Estimated by a model fitted to DFT

Within ML-estimated r²SCAN+rVV10, P4/mbm Hf₃Ge₂(110) on top of P6₃/mmc Zr₂InN(10-10) is found to have an interfacial work of separation of 2.08 J/m^2.
the CuZn(110)/NbB(111) (CrB type) interface was studied in ML-estimated r²SCAN+rVV10 (remark: this method has passed no lab check, and failed one on pairs that react), where its interfacial work of separation equals 3.29 J/m^2.
I4/m Nb₂₁S₈(110) on top of Fm-3m Pt(110) was studied in ML-estimated r²SCAN+rVV10, where its interfacial work of separation equals 6.25 J/m^2.
Within ML-estimated r²SCAN+rVV10, C2/m Nb6C5(110) on Fm-3m Cu(111) is found to have an interfacial work of separation of 2.99 J/m^2.
Within ML-estimated r²SCAN+rVV10, R-3 Mo₃Te₄(11-20) on top of I4/mmm Ca₄P₂O(001) (remark: this method failed a lab check: work of separation) is found to have an interfacial work of separation of 0.65 J/m^2.
Within ML-estimated r²SCAN+rVV10, Fm-3m LiI(100) on top of Fm-3m PbSe(100) is found to have an interfacial work of separation of 0.5 J/m^2.
Within ML-estimated r²SCAN+rVV10, Fm-3m Fe₃Si(110) on top of P4₂/mnm IrO₂(100) is found to have an interfacial work of separation of 3.74 J/m^2.
Within ML-estimated r²SCAN+rVV10, the Os(0001)/ZnO(11−20) (wurtzite type) interface (remark: this method failed a lab check: a work of adhesion's change between two substrates) is found to have an interfacial work of separation of 1.89 J/m^2.
Within ML-estimated r²SCAN+rVV10, Fm-3m Al(110) on I4/mmm Bi2O2Te(103) (remark: this method failed a lab check: work of separation) is found to have an interfacial work of separation of 1.21 J/m^2.
Within ML-estimated r²SCAN+rVV10, Cmc2₁ MoP₂(010) on top of P6₃/mmc Zn(0001) is found to have an interfacial work of separation of 1.03 J/m^2.
Within ML-estimated r²SCAN+rVV10, Pm-3m HoMg(100) on P63/mmc Mg(0001) is found to have an interfacial work of separation of 1.62 J/m^2.
Fm-3m VN(100) on top of I-4 Ti₃Ge(110) was studied in ML-estimated r²SCAN+rVV10, where its interfacial work of separation equals 2.7 J/m^2.